Surrogate-model predictions

Q: What does ML-r2SCAN+rVV10 give for the Pm-3m TiRe(100)/P6_3/mmc Zn(10-10) interface?
A: The separation work is 3.53 J/m^2.